Estimates, from a fitted model

For each compound: ML-estimated average atomic volume [Å³]; ML-estimated total thermal conductivity [W/mK]; ML-estimated Vickers hardness [HV]
ScK3Ge2O7, 15.30 2.24 481
Bi4FeMgO8, 14.56 1.37 440
Co3SrKF12, 13.70 1.60 325
W3CeLaCs3F21, 18.04 1.08 313
Pr0.15Eu0.85, 46.1 1.91 26.3
Ce2Si (Pnma), 27.9 2.52 289
Rb7H12Pt4C16Cl16O6 (P-1), 19.25 1.00 130
SrGeCo (P21/c), 22.7 7.8 428
HfCS2O, 21.2 3.61 354
PtRh3Si3, 13.85 19.4 871
KAsLi2SO3, 15.31 1.66 225
Li2InPd, 15.96 80 168
Mg3Sr3C6I2F16, 16.06 1.54 262
Mn2K2N2Cl2O5, 17.90 1.48 106
In6MoNiO21Sr8, 13.73 2.03 652
Nb3Sb4Te4, 23.9 4.78 522
TbTiAs3S4O16, 14.43 1.83 305
BaLa0.75Nd0.25FeCuO5.49, 12.73 3.29 667
Al2Zr10NdLiGe6, 19.74 7.0 814
Rb2Mn3ZnS8 (P213), 24.1 1.24 221
YbTe0.98Se0.02, 32.0 2.06 168
H5Ru6AuN2Cl2O, 12.23 3.60 417
H3C7IN3Cl2F2, 14.87 1.89 157
CeLi5, 25.1 17.3 33.9